## a-Al0.63Si0.37O0.97N0.48
ML-r²SCAN results
remark: a learned potential made the glass
estimated bandgap energy with band tails included: 3.35 eV

## amorphous SiO2/HfO2 with an oxide layer of 75% In and 25% Eu
ML-r²SCAN results
remark: a learned potential made the glass; this method failed a lab check; the HfO2 is largely crystalline
ΔVT: -0.225 V